Approximate values from a learned model for materials that may not exist:

We ran ML-r2SCAN+rVV10 on C7H14KF3O3S4Si in P2_1 and found that its incompressibility is 12.0 GPa.

We ran ML-DFT (r2SCAN) on the sodium lutetium niobium oxide NaLuNb2O7 in I-4m2 and found that its incompressibility is 114 GPa.

We ran ML-DFT (r2SCAN) on CaO2·8H2O in P2/c and found that its incompressibility is 34.3 GPa.

We ran ML-DFT (r2SCAN) on the Sr-Pt-Ga-Sn compound Sr2Pt3Ga4Sn in P-4m2 and found that its incompressibility is 92 GPa.

We ran ML-DFT (r2SCAN) on the Ba-Zn-Sn compound BaZnSn2 in Cmcm and found that its incompressibility is 43.5 GPa.

We ran ML-r2SCAN+rVV10 on Ag2CuGeSe3S in Cm and found that its incompressibility is 62 GPa.

When NbVW6 in P4/mmm is calculated with ML-DFT (r2SCAN), the incompressibility is 288 GPa.

When RaMoO4 in Ia-3d is calculated with ML-r2SCAN+U+rVV10, the incompressibility is 47.2 GPa.

When Mn3SiO8 in Immm is calculated with ML-r2SCAN+U, the incompressibility is 263 GPa.

When the cobalt aluminum silicide Co3Al2Si2 in R3m is calculated with ML-DFT (r2SCAN), the incompressibility is 199 GPa.

When SrReO3 in Pm-3m is calculated with ML-DFT (r2SCAN), the incompressibility is 204 GPa.

When Th2ZrSc3As2S in P-4m2 is calculated with ML-DFT (r2SCAN), the incompressibility is 95 GPa.

We ran ML-DFT (r2SCAN) on LaOsB2 in R3m and found that its incompressibility is 164 GPa.

When Sr5CuSi2Au8Se in C2/m is calculated with ML-DFT (r2SCAN), the incompressibility is 63 GPa.

When C16H18N4Na2O12V2 in P-1 is calculated with ML-r2SCAN+rVV10, the incompressibility is 22.6 GPa.

We ran ML-DFT (r2SCAN) on the barium cadmium oxide Ba3CdO4 in Imm2 and found that its incompressibility is 67 GPa.